{"formula": "Ba5SrO6", "sg": "C2/m", "xc": "ML-r2SCAN meta-GGA", "C12 [GPa]": 51}
{"formula": "Sc3Pt4Bi4", "sg": "Immm", "xc": "ML-r2SCAN+rVV10", "cohesive energy including spin-orbit coupling [eV per atom]": 4.4}
{"formula": "Al4SbTe5", "sg": "I4/m", "xc": "ML-r2SCAN+rVV10", "cohesive energy including spin-orbit coupling [eV per atom]": 3.2}
{"formula": "gold(III) chloride (AuCl3)", "sg": "P-1", "xc": "ML-r2SCAN+rVV10", "energy separation to the next conduction band [eV]": 0.2}
{"formula": "WNbO4", "sg": "C2/c", "xc": "ML-HSE06 hybrid DFT", "Δn": 0.36}
{"formula": "CrPd9Mg2", "sg": "P4/mmm", "xc": "ML-r2SCAN meta-GGA", "longitudinal sound velocity [km/s]": 4.7}
{"formula": "Nd3GdPt2N4O4", "sg": "R-3m", "case": "at 300 K", "xc": "ML-r2SCAN meta-GGA", "phonon frequency at which cumulative κ_lat reaches 90% of the total [cm^-1]": 187}
{"formula": "Y10In6Ni10Rh21", "sg": "R-3m", "xc": "ML-r2SCAN meta-GGA", "Young's modulus (Y) [GPa]": 161}
{"formula": "Cs3Hg2MnI9", "sg": "Cmcm", "xc": "ML-r2SCAN+U+rVV10", "energy separation to the next valence band of the same spin [eV]": 0.02}
{"formula": "cubic HfRu(110) on top of cubic CsAu(110)", "xc": "ML-r2SCAN+rVV10", "minimum interfacial distance [Å]": 2.7}
{"formula": "hexagonal NbSe2(0001) on top of cubic CoAl(110)", "xc": "ML-r2SCAN+rVV10", "contact potential difference Φ(NbSe2) − Φ(CoAl) [eV]": 0.7}
{"formula": "Sc2Ni2Ag", "sg": "Immm", "xc": "ML-r2SCAN meta-GGA", "C11 [GPa]": 165}
{"formula": "LaYFe2Ge", "sg": "P321", "xc": "ML-r2SCAN meta-GGA", "spin-wave bandwidth [meV]": 332}
{"formula": "Rb9Na3La4B8O24", "sg": "P21", "xc": "ML-r2SCAN shifted to the HSE06 gap", "n_∞": 1.7}
{"formula": "Cr3O5", "sg": "P-1", "xc": "ML-r2SCAN meta-GGA", "spontaneous magnetization [T]": 0.07}
{"formula": "CeCuNi", "sg": "P63/mmc", "case": "(0001) surface", "xc": "ML-r2SCAN meta-GGA", "mean in-plane tensile surface stress [N/m]": 0.8}
{"formula": "Cd2NF", "sg": "Fd-3m", "case": "Ru-on-Cd substitution, in the growth that favours it most", "xc": "ML-r2SCAN with HSE06 band edges", "remark": "further charges may be stable", "E_f(q = 0, E_F = E_VBM) [eV]": 1.9}
{"formula": "BaSiGa2Se6", "sg": "P1", "xc": "ML-HSE06 hybrid DFT", "optical index n": 2.5}
{"formula": "melt-quenched amorphous SiO2-HfO2-Al2O3 (molar ratio 79.4:14.8:5.8)", "xc": "ML-r2SCAN+rVV10", "remark": "a learned potential made the glass", "average bond length [Å]": 1.71}
{"formula": "MnTi(SiO4)2", "sg": "P21/m", "case": "at 300 K", "xc": "ML-r2SCAN+U", "median heat-carrier MFP [nm]": 56}
{"formula": "NbCoGa", "sg": "P-62m", "xc": "ML-r2SCAN meta-GGA", "largest intraband plasma frequency [eV]": 1.3}
{"formula": "Hf3TaSi4NiPt3", "sg": "Cm", "xc": "ML-r2SCAN meta-GGA", "volume [Å3/atom]": 16}
{"formula": "TaCo4Zn3", "sg": "Pbcn", "xc": "ML-r2SCAN meta-GGA", "imaginary part of the interband dielectric function at 1.5 eV": 29}
{"formula": "MgCrPdSn", "sg": "F-43m", "xc": "ML-r2SCAN meta-GGA", "reflectivity (550 nm) [%]": 41}
{"formula": "Ti3WGe4Sb4", "sg": "P4/nmm", "xc": "ML-r2SCAN meta-GGA", "bulk modulus [GPa]": 118}
{"formula": "Os2OF8", "sg": "C2/m", "xc": "ML-r2SCAN+rVV10", "cohesive energy including spin-orbit coupling [eV per atom]": 4.2}
{"formula": "CsLuCdTe3", "sg": "Cmcm", "xc": "ML-r2SCAN shifted to the HSE06 gap+SOC", "ideal solar cell efficiency for a 0.5 μm thick absorber with direct absorption only [%]": 18}
{"formula": "ZnSb2Cl8", "sg": "C2/m", "xc": "ML-r2SCAN+rVV10 and r2SCAN", "mean longitudinal optical phonon energy [meV]": 25}
{"formula": "PdInTe2", "sg": "I-42d", "xc": "ML-r2SCAN+rVV10", "calculated density [g/cm^3]": 6.5}
{"formula": "ZrAuBi2", "sg": "P4/nmm", "xc": "ML-r2SCAN+rVV10", "ρ × λ (worst axis) [×10⁻¹⁶ Ω m²]": 30}
{"formula": "Zr2Rh2Sn", "sg": "P21/c", "xc": "ML-r2SCAN meta-GGA", "formation enthalpy with spin-orbit coupling [eV per atom]": -0.8}
{"formula": "LuCr2Si2", "sg": "I4/mmm", "xc": "ML-r2SCAN meta-GGA", "C11 [GPa]": 160}